All values below are estimates from a machine-learned model of what the named method would give, not calculations or measurements. Some random noise has been added.

For the Sc₀.₉Hf₀.₁O₁.₅₅/Si(001) heterointerface hosting an extra Ru atom between lattice sites (remark: an idealized interface; a learned potential made the glass), the interfacial dopant segregation energy at the surrogate r²SCAN level of theory is -0.21 eV.
For Zn occupying one Si site at the SiGe(110) face beneath a layer of Mo (remark: an idealized interface), the dopant segregation energy at the surrogate r²SCAN level of theory is about -1.21 eV.
Next is the H_i defect at an interface site in the Mo₃Si (A15)/Si(110) stack (remark: an idealized interface), where surrogate r²SCAN puts the segregation energy (negative when the best interface site is more stable than a site inside the semiconductor) at -0.73 eV.
Turning to a single Zn interstitial at the ZrMo₂/Si(001) interface (remark: an idealized interface), the surrogate r²SCAN energy of segregation (dopant at the optimal interface site minus dopant in the semiconductor) amounts to about -2.35 eV.
With exchange and correlation described by surrogate r²SCAN, the interfacial segregation energy (energy at the preferred interface site, taking the semiconductor interior as zero) for Se occupying one Si site at the buried interface of Ir₂Si (Co2Si type)-covered SiGe(110) (remark: an idealized interface) is about -1.61 eV.
The segregation energy (final minus initial energy as the dopant leaves the semiconductor interior for the best interface site) for one Be atom in place of a host Si atom at the PtTe₂/Si(110) interface (remark: an idealized interface), according to surrogate r²SCAN, is -1.9 eV.
Question: For an interstitial vanadium atom in the interfacial region of TiPt₃/Si(110) (remark: an idealized interface), what is the interfacial segregation energy (energy at the preferred interface site, taking the semiconductor interior as zero) in surrogate r²SCAN? Answer: -1.6 eV.
In the surrogate r²SCAN description of Mg substituting for Si located at the Si(001)/HfO₂ boundary (remark: an idealized interface; a learned potential made the glass), the segregation energy (best interface site versus semiconductor bulk, negative values favour pile-up) is about -1.6 eV.
According to surrogate r²SCAN, the best-site segregation energy for one H atom in an interstitial position at the interface between TiSi and SiGe(001) (remark: an idealized interface) equals about -1.33 eV.
When an interstitial W atom at the buried interface of SrGe-covered Si(110) (remark: an idealized interface) is treated with surrogate r²SCAN, the dopant segregation energy (positive if the dopant prefers the semiconductor interior to every interface site) is -1.4 eV.
